Throughout this document, values are a machine-learned model's estimates of what the named functional would produce, not calculations or measurements. Some random noise has been added.

The short answer is that the estimated HSE06 pair binding strength (energy by which the neutral pair lies below its separate neutral constituents) for Ti at an interstitial site and a single W interstitial in adjacent positions in the rutile TiO2 lattice is -1.03 eV.
We consider F at an interstitial site and one H atom in place of a host P atom in adjacent positions in the zinc-blende GaP lattice (remark: all defects neutral), for which the estimated HSE06 pairwise binding energy is about 3.2 eV.
Note that the estimated HSE06 neutral-state binding energy for monolayer MoTe2 containing an empty Mo lattice site and F at a site normally held by Mo as nearest neighbours is about 1.5 eV.
In this work, the pair stabilization energy (energy saved by combining two neutral defects into a neutral complex) for a pair of adjacent defects in bulk 2H-WS2 comprising F on the S sublattice and interstitial W at the estimated HSE06 level is about 1.6 eV.
Entry for the B_i defect and the Pd interstitial side by side in AlAs (F-43m): estimated HSE06 binding energy (drop in energy from two distant neutral defects to one neutral pair) = 2.0 eV.
Note that the estimated HSE06 pair binding energy (energy of the isolated neutral defects minus that of the neutral pair) for the O monovacancy in the first coordination shell of one Au atom in place of a host Ti atom in TiO2 (I41/amd) is 3.9 eV.
When the nearest-neighbour pair of a single Pt interstitial and the Zn monovacancy in crystalline InGaZnO4, with Ga and Zn ordered in rows is treated with estimated HSE06, the complex binding energy (sum of the two neutral formation energies minus that of the neutral pair) is about 6.09 eV.
Note on a pair of adjacent defects in monolayer MoS2 comprising Na occupying one Mo site and a vacant S site: binding energy (cost of moving the two defects far apart, all species neutral) with estimated HSE06 is 3.16 eV.
For reference, the estimated HSE06 pairing energy (isolated neutral defects minus neutral pair, positive if bound) for an added B atom on top of the layer in the first coordination shell of an adsorbed Sc atom in monolayer MoTe2 is 0.3 eV.
The estimated HSE06 defect binding energy (pair and separate parts all uncharged, positive means bound) for the Cl_P substitutional defect and the Ag_i defect side by side in InP is about 0.1 eV.
Within estimated HSE06, the neutral-pair binding energy (positive when the pair is more stable than its separate neutral parts) for the P_S substitutional defect next to one Ti atom in an interstitial position in bulk 2H-WS2 comes to 2.26 eV.
Here the pair binding energy (energy of the isolated neutral defects minus that of the neutral pair) for orthorhombic Si2N2O with Mo at a site normally held by N sitting right next to P on the N sublattice is given by estimated HSE06 as about 0.4 eV.
